Output of a DFT surrogate:

Rh(100)/ML PdSe2 contact by ML-r2SCAN+rVV10 with HSE06 band edges (remark: this method failed a lab check) => n-type Schottky barrier 0.97 eV
W(100)/ML ZrSe2 contact by ML-r2SCAN+rVV10 with HSE06 band edges (remark: this method failed a lab check) => n-type Schottky barrier 0.36 eV
HfTe2/ML BiOI contact by ML-r2SCAN+rVV10 with HSE06 band edges (remark: this method failed a lab check) => n-type Schottky barrier 0.05 eV
NbC(100)/ML ZrSe2 contact by ML-r2SCAN+rVV10 with HSE06 band edges (remark: this method failed a lab check) => n-type Schottky barrier 0.23 eV